At the ML-r2SCAN with HSE06 band edges level, the silver vacancy (VAg) in wurtzite-stannite Ag2ZnGeS4 (remark: further charges may be stable) shows an acceptor ionization energy (-/0) of 0.11 eV. According to ML-HSE06 with spin–orbit coupling, the Al0.6875Ga0.3125As0.6875P0.3125/GaAs0.375P0.625 heterojunction, pseudomorphic on InP(110) (remark: this method failed a lab check) has a hole barrier from Al0.6875Ga0.3125As0.6875P0.3125 into GaAs0.375P0.625 of -0.28 eV. At the ML-r2SCAN+U level, CrSnSbO6 (P-31c) shows an average electron effective mass of 0.36 m0. According to ML-r2SCAN+rVV10, monolayer antimonene on Co(10-10) has an unrelaxed work of separation W_sep of 2.33 J m-2. At the ML model of a dielectric-dependent hybrid with spin–orbit coupling level, the β-Al0.75In0.5Ga0.75O3/β-Al1.25Ga0.75O3 heterojunction, pseudomorphic on β-Al1.25In0.5Ga0.25O3(−201) (remark: this method failed a lab check) shows an electron barrier from β-Al0.75In0.5Ga0.75O3 into β-Al1.25Ga0.75O3 of 0.74 eV. At the ML-r2SCAN with HSE06 band edges level, YGa6/AlGaN2(0001) (remark: this method failed a lab check) shows a Schottky barrier to the conduction band of 1.56 eV. According to ML-r2SCAN+rVV10, SrScAgTe3 (C2/m) has an average electron effective mass of 0.49 m0. According to ML-r2SCAN+rVV10, glassy Ga19Ge12Te35Se34 (at.%) (remark: a learned potential made the glass) has a density of 5.02 g cm⁻³. According to ML-DD-RSH-CAM, a scandium substitutional on yttrium (ScY) in YAgSe2 (P212121) (remark: further charges may be stable) has a (0/+) CTL above the VBM of 0.01 eV. At the ML-r2SCAN meta-GGA level, La2FeRhO6 (R-3) shows an average electron effective mass of 3.0 m0. At the ML-r2SCAN+rVV10 level, P-3m1 CaZn2As2(0001) on R-3m RbHoO2(0001) (remark: this method failed a lab check) shows a work of interfacial separation of 0.28 J m-2. According to ML-r2SCAN+rVV10 with HSE06 band edges, Cmcm YSi(010) on Pnma Sr2SiO4(010) (remark: this method failed a lab check) has a Schottky barrier to the conduction band of 0.90 eV. According to ML-HSE06 with spin–orbit coupling, the Hg0.625Cd0.375Te/Zn0.4375Cd0.5625Te heterojunction, pseudomorphic on CdTe(110) (remark: this method failed a lab check) has an electron barrier from Hg0.625Cd0.375Te into Zn0.4375Cd0.5625Te of 0.77 eV. According to ML-r2SCAN meta-GGA, Sn/W site exchange in tin tungstate (Pnma) (charge: 0) has an energy cost of swapping two nearby atoms of 3.23 eV. According to ML-r2SCAN meta-GGA, Ta2CH2 (P-3m1) has a bulk elastic modulus of 238 GPa. At the ML-r2SCAN with HSE06 band edges level, Pd/O-terminated diamond(110) (remark: this method failed a lab check) shows a Schottky barrier to the conduction band of 2.96 eV. At the ML-r2SCAN+rVV10 level, the bixbyite Tm2O3(110)/MgMnSb(110) [F-43m] interface (remark: this method failed a lab check) shows a work of interfacial separation of 1.08 J m-2. According to ML-HSE06 hybrid DFT, a selenium self-interstitial (Se_i) in AcInO2Se (P21/m) (remark: further charges may be stable) has a (0/+) CTL above the VBM of 0.69 eV. According to ML-r2SCAN+rVV10, CsLiBe2I3BrCl2 (C2) has an average electron effective mass of 0.53 m0. At the ML-r2SCAN meta-GGA level, amorphous Y55Ti45 oxide (remark: a learned potential made the glass) shows a static dielectric constant of 22.4. According to ML-r2SCAN+rVV10 with HSE06 band edges, Pnma GeSe(100) on Pnma LaYO3(110) has a hole barrier from GeSe into LaYO3 of 2.42 eV. According to ML-r2SCAN meta-GGA, the a-ZrO2/crystalline La interface, with 2 O/nm² at the interface (remark: a learned potential made the glass; this method failed a lab check) has an effective work function of 3.49 eV. According to ML-r2SCAN+rVV10, Ge12H17ClP4O (P-1) has a m_h of 2.77 m0. At the ML-RPBE level, LaAsSe3(001) (P21) shows an adsorption energy of atomic oxygen at the GGA-RPBE level of 0.97 eV.